# Values estimated by a neural network (not calculations)

| Crystal | Space group | Method | Remark | Highest phonon wavenumber at q = 0 (without LO–TO splitting) [1/cm] |
|---|---|---|---|---|
| Br1 I1 S2 Zr1 | P-1, #2 | ML-r2SCAN+rVV10 | without LO-TO splitting | 513 |
| C<sub>2</sub>H<sub>12</sub>ClHfK<sub>2</sub>O<sub>8</sub>P<sub>2</sub> | P2<sub>1</sub>/m, #11 | ML-r2SCAN+rVV10 | without LO-TO splitting | 3547 |
| Ca1 O10 Sc2 Si3 | P2<sub>1</sub>/m, #11 | ML-DFT (r2SCAN) | without LO-TO splitting | 1100 |
| rubidium hexafluororuthenate(V) | R-3m, #166 | ML-DFT (r2SCAN) | without LO-TO splitting | 672 |
| Ce1 K1 O12 P4 | P2<sub>1</sub>/c, #14 | ML-r2SCAN+U | without LO-TO splitting | 1313 |
| Cd1 Mo3 O5 S5 | P2<sub>1</sub>/c, #14 | ML-DFT (r2SCAN) | without LO-TO splitting | 864 |
| La3BiSe6 | Pnnm | ML-r2SCAN+rVV10 | without LO-TO splitting | 219 |
| Cr4 Si5 | C2, #5 | ML-DFT (r2SCAN) | without LO-TO splitting | 479 |
| P1 Se3 Y1 | P3m1, #156 | ML-DFT (r2SCAN) | without LO-TO splitting | 403 |
| Ba4 F29 Mg6 Sb1 | P1, #1 | ML-DFT (r2SCAN) | without LO-TO splitting | 612 |
| Ba6 O8 Sn1 | Pna2<sub>1</sub>, #33 | ML-DFT (r2SCAN) | without LO-TO splitting | 577 |
| baghdadite (Ca<sub>3</sub>ZrSi<sub>2</sub>O<sub>9</sub>) | - | ML-DFT (r2SCAN) | without LO-TO splitting | 1056 |
| Si3O4N2H2 | I-42d | ML-DFT (r2SCAN) | without LO-TO splitting | 3620 |
| Hg1 O4 Pb1 Rb2 | C2, #5 | ML-DFT (r2SCAN) | without LO-TO splitting | 604 |
| Be1 Cr1 Te7 Y3 | P6<sub>3</sub>, #173 | ML-DFT (r2SCAN) | without LO-TO splitting | 413 |
| Nb3W | Cmmm | ML-DFT (r2SCAN) | without LO-TO splitting | 225 |
| Ba7 O88 Sr1 Ta32 | P312, #149 | ML-DFT (r2SCAN) | without LO-TO splitting | 932 |
| Mo1 S2 Te2 W1 | P-6m2, #187 | ML-r2SCAN+rVV10 | without LO-TO splitting | 419 |
| B2 Ta3 | P4/mbm, #127 | ML-DFT (r2SCAN) | without LO-TO splitting | 630 |
| GdScO3 | Pnma | ML-DFT (r2SCAN) | without LO-TO splitting | 667 |
| As1 Ga4 P3 | P-43m, #215 | ML-r2SCAN+rVV10 | without LO-TO splitting | 370 |
| O8 Sc1 Tl1 W2 | P-3m1, #164 | ML-DFT (r2SCAN) | without LO-TO splitting | 1021 |
| F8 Na2 Si1 Sr1 | P2/m, #10 | ML-DFT (r2SCAN) | without LO-TO splitting | 740 |
| As2 Ga1 S8 Sc1 | P222, #16 | ML-r2SCAN+rVV10 | without LO-TO splitting | 467 |